Properties predicted by machine learning (not first-principles results):

ML-r²SCAN gives hexagonal TiCs$_{2}$F$_{6}$ in P6$_{3}$mc, no. 186 a bulk modulus of 20.9 GPa.
ML-HSE06 predicts that the (1 1 3) tetragonal Zn$_{2}$Na$_{4}$K$_{2}$O$_{5}$ surface in P4$_{2}$/mnm, no. 136 (from the bulk band edges) has an ionization potential of 3.81 eV.
ML-r2SCAN+rVV10 predicts that Mg(H2PO4)2·2H2O in P21/c has a shear modulus of 26.1 GPa.
ML-r²SCAN gives ZrCo2Cu in Fm-3m a bulk modulus of 143 GPa.